{"formula": "La8AlSb3Au12", "sg": "Cm, no. 8", "xc": "ML-r2SCAN", "C11 [GPa]": 113}
{"formula": "olivine-type ScLiSiO4", "xc": "ML-r2SCAN", "C11 [GPa]": 211}
{"formula": "Al2MgTe4", "sg": "R-3m, no. 166", "xc": "ML-r2SCAN+rVV10", "C11 [GPa]": 65}
{"formula": "CrTi2B6", "sg": "P6/mmm, no. 191", "xc": "ML-r2SCAN", "C11 [GPa]": 630}
{"formula": "Re2O13Se2", "sg": "Pba2, no. 32", "xc": "ML-r2SCAN+rVV10", "C11 [GPa]": 74}
{"formula": "Ni2La2Sb", "sg": "P-6m2, no. 187", "xc": "ML-r2SCAN+rVV10", "C11 [GPa]": 114}
{"formula": "BaRhIn3Sn", "sg": "Pmma", "xc": "ML-r2SCAN", "C11 [GPa]": 89}
{"formula": "HgYCsTe3", "sg": "Cmcm, no. 63", "xc": "ML-r2SCAN+rVV10", "C11 [GPa]": 51}
{"formula": "SnGeBiPt3", "sg": "Cmcm, no. 63", "xc": "ML-r2SCAN", "C11 [GPa]": 173}
{"formula": "Mn11Si5", "sg": "Pm-3m, no. 221", "xc": "ML-r2SCAN", "C11 [GPa]": 266}
{"formula": "Cu6Zn5Al7MnCe2", "sg": "P6/mmm, no. 191", "xc": "ML-r2SCAN", "C11 [GPa]": 191}
{"formula": "NbScNi2O6", "sg": "Cc, no. 9", "xc": "ML-r2SCAN+U", "C11 [GPa]": 287}
{"formula": "Ga3PtSr2", "sg": "Pmm2, no. 25", "xc": "ML-r2SCAN", "C11 [GPa]": 84}
{"formula": "Co4Zn6Al5U2", "sg": "P6_3/mmc, no. 194", "xc": "ML-r2SCAN", "C11 [GPa]": 212}
{"formula": "IrMo2SnMg2Eu4O14", "sg": "P-42_1m, no. 113", "xc": "ML-r2SCAN+U", "C11 [GPa]": 260}
{"formula": "Cu2Ga35Mn25Zr3", "sg": "C2/m, no. 12", "xc": "ML-r2SCAN", "C11 [GPa]": 167}
{"formula": "Be5Ti6Si4B3", "sg": "P4_12_12, no. 92", "xc": "ML-r2SCAN", "C11 [GPa]": 356}
{"formula": "Sc2Tc7PIrPd", "sg": "P-3, no. 147", "xc": "ML-r2SCAN", "C11 [GPa]": 359}
{"formula": "In6Dy11La3Si8", "sg": "I4/mcm, no. 140", "xc": "ML-r2SCAN", "C11 [GPa]": 130}
{"formula": "SnPt6Mn", "sg": "P4/mmm, no. 123", "xc": "ML-r2SCAN", "C11 [GPa]": 298}
{"formula": "Hf3Zr5Ge5C3N3", "sg": "R-3", "xc": "ML-r2SCAN", "C11 [GPa]": 310}
{"formula": "Cu8Al5MgHf2Ca2", "sg": "P-1, no. 2", "xc": "ML-r2SCAN", "C11 [GPa]": 173}
{"formula": "IrCu3Al3Mg", "sg": "P31m, no. 157", "xc": "ML-r2SCAN", "C11 [GPa]": 229}
{"formula": "KSiTe", "sg": "Fm-3", "xc": "ML-r2SCAN+rVV10", "C11 [GPa]": 35}
{"formula": "Pt6Ni24Cu3K", "sg": "C2/m, no. 12", "xc": "ML-r2SCAN", "C11 [GPa]": 282}
{"formula": "SrNi2AlSi", "sg": "I4mm", "xc": "ML-r2SCAN", "C11 [GPa]": 152}
{"formula": "MoNi2TaHf4", "sg": "P-3m1, no. 164", "xc": "ML-r2SCAN", "C11 [GPa]": 242}
{"formula": "Na5IO6", "sg": "C2/m, no. 12", "xc": "ML-r2SCAN", "C11 [GPa]": 127}
{"formula": "FeCr3Nd4N8", "sg": "Amm2, no. 38", "xc": "ML-r2SCAN", "C11 [GPa]": 308}
{"formula": "Hf2Al20Zn3Ni3Bi2", "sg": "I4/mcm", "xc": "ML-r2SCAN", "C11 [GPa]": 167}
{"formula": "HfSn3O", "sg": "C2/c, no. 15", "xc": "ML-r2SCAN", "C11 [GPa]": 103}
{"formula": "PdBi12Cu8Ga3", "sg": "P-4m2, no. 115", "xc": "ML-r2SCAN", "C11 [GPa]": 92}